Surrogate-model predictions

At the estimated r2SCAN+rVV10 level, P6/mmm LaZn5(11-21) on I4/mmm La2O2Te(101) (remark: this method failed a lab check: work of separation) shows a work of separation (WoS) of 1.08 J/m^2.
According to estimated r2SCAN+rVV10, Mg(0001) deposited on CoSi₂(110) (remark: this method has passed no lab check, and failed one on pairs that react) has an interfacial cleavage energy of 2.19 J/m^2.
At the estimated r2SCAN+rVV10 level, P63/mmc MoS2(0001) on Fm-3m Cs2PbCl6(111) shows a work of separation (WoS) of 0.22 J/m^2.
At the estimated r2SCAN+rVV10 level, the MgI₂(0001)/CaAgP(101̄0) interface shows a work of separation (WoS) of 0.36 J/m^2.
According to estimated r2SCAN+rVV10, P-3m1 TiTe2(0001) on P63/mmc Tc(0001) has a work of separation (WoS) of 1.7 J/m^2.
At the estimated r2SCAN+rVV10 level, P63/mmc PdTe(10-10) on P41212 SiO2(100) (remark: this method failed a lab check: work of separation) shows a work of separation (WoS) of 1.07 J/m^2.
At the estimated r2SCAN+rVV10 level, the Ti₃Al(202̄1)/CuGaSe₂(103) interface (remark: this method failed a lab check: work of separation) shows a work of separation (WoS) of 2.76 J/m^2.
At the estimated r2SCAN+rVV10 level, the Ti₂AlN(0001)/KAlF₄(001) interface (remark: this method failed a lab check: work of separation) shows a work of separation (WoS) of 0.24 J/m^2.
According to estimated r2SCAN+rVV10, the Ni₃Si(100)/AlB2-type YSi₂(101̄0) interface has a work of separation (WoS) of 4.16 J/m^2.
At the estimated r2SCAN+rVV10 level, P42/mnm TaO2(110) on C2/m MgV2O6(10-1) (remark: this method failed a lab check: work of separation) shows a work of separation (WoS) of 1.5 J/m^2.
According to estimated r2SCAN+rVV10, the Ni₃Ge(110)/TiRe(110) interface has a work of separation (WoS) of 5.36 J/m^2.
At the estimated r2SCAN+rVV10 level, the Na(100)/TiSe(101̄0) interface shows a work of separation (WoS) of 0.68 J/m^2.